Estimates from a network trained on simulations for materials that may not exist.

Ag3Cr (#221) by ML-DFT (r2SCAN) -> cohesive energy with SOC 3.00 eV atom⁻¹
ErCuSb2 (P4/nmm) by ML-DFT (r2SCAN) -> cohesive energy with SOC 3.88 eV atom⁻¹
Y2BiAs (R-3m) by ML-r²SCAN+rVV10 -> cohesive energy with SOC 4.89 eV atom⁻¹
Ca2MnLi4Si3 (P-4m2) by ML-DFT (r2SCAN) -> cohesive energy with SOC 3.12 eV atom⁻¹
Ba2Mg2Sb2O (P63/mmc) by ML-r²SCAN+rVV10 -> cohesive energy with SOC 3.97 eV atom⁻¹
C13H10AsNO4 (#2) by ML-r²SCAN+rVV10 -> cohesive energy with SOC 5.15 eV atom⁻¹
AgPt3 (#166) by ML-DFT (r2SCAN) -> cohesive energy with SOC 4.60 eV atom⁻¹
In7FeNi13Sb8 (F-43m) by ML-DFT (r2SCAN) -> cohesive energy with SOC 3.63 eV atom⁻¹
MoSnZr (#139) by ML-DFT (r2SCAN) -> cohesive energy with SOC 5.06 eV atom⁻¹
Li3O8PtTl3 (#166) by ML-DFT (r2SCAN) -> cohesive energy with SOC 3.66 eV atom⁻¹
BiNbO10SnZn6 (#102) by ML-DFT (r2SCAN) -> cohesive energy with SOC 4.13 eV atom⁻¹
AlHfNZr2 (#63) by ML-DFT (r2SCAN) -> cohesive energy with SOC 6.19 eV atom⁻¹
BaF7SbYb3 (#11) by ML-r²SCAN+rVV10 -> cohesive energy with SOC 5.11 eV atom⁻¹
Mg5Ge10Si16 (F-43m) by ML-DFT (r2SCAN) -> cohesive energy with SOC 3.88 eV atom⁻¹
GeLa6Pd3RuY (#146) by ML-DFT (r2SCAN) -> cohesive energy with SOC 4.76 eV atom⁻¹
FeHf2Ir2Y2Zn (#115) by ML-DFT (r2SCAN) -> cohesive energy with SOC 5.50 eV atom⁻¹
AgTaTe2 (Cmce) by ML-r²SCAN+rVV10 -> cohesive energy with SOC 4.12 eV atom⁻¹
Ti8Zn6SnAu6 (P2/m) by ML-DFT (r2SCAN) -> cohesive energy with SOC 3.73 eV atom⁻¹
Cs4I6Pb (#167) by ML-r²SCAN+rVV10 -> cohesive energy with SOC 2.55 eV atom⁻¹
BaAuScSe3 (Cmcm) by ML-r²SCAN+rVV10 -> cohesive energy with SOC 4.65 eV atom⁻¹
Ba3CdO9Pd2 (#194) by ML-DFT (r2SCAN) -> cohesive energy with SOC 4.37 eV atom⁻¹
GaHoO6S (#163) by ML-DFT (r2SCAN) -> cohesive energy with SOC 5.30 eV atom⁻¹
Ga2Pd3Y (#191) by ML-DFT (r2SCAN) -> cohesive energy with SOC 4.52 eV atom⁻¹
CdInPtSi (#99) by ML-DFT (r2SCAN) -> cohesive energy with SOC 3.49 eV atom⁻¹
AuLa2Pt (#11) by ML-DFT (r2SCAN) -> cohesive energy with SOC 5.21 eV atom⁻¹
MgRhCuIn (P42/mmc) by ML-DFT (r2SCAN) -> cohesive energy with SOC 3.59 eV atom⁻¹
In3Y (#221) by ML-DFT (r2SCAN) -> cohesive energy with SOC 3.25 eV atom⁻¹
Pt5SiSn (#229) by ML-DFT (r2SCAN) -> cohesive energy with SOC 5.34 eV atom⁻¹
Al4PtS7 (P42/mcm) by ML-DFT (r2SCAN) -> cohesive energy with SOC 4.37 eV atom⁻¹
InPt4SbSn2 (#139) by ML-DFT (r2SCAN) -> cohesive energy with SOC 4.37 eV atom⁻¹
CuPtSbSe2 (#36) by ML-DFT (r2SCAN) -> cohesive energy with SOC 3.67 eV atom⁻¹
AlCrTi2 (#63) by ML-DFT (r2SCAN) -> cohesive energy with SOC 4.28 eV atom⁻¹